Within ML-r2SCAN+rVV10, TlCaLaCl6 (P-31c) is found to have a hole mass of 1.1 m_e.

Within ML-r²SCAN, KIF6 (R-3) is found to have a hole mass of 10 m_e.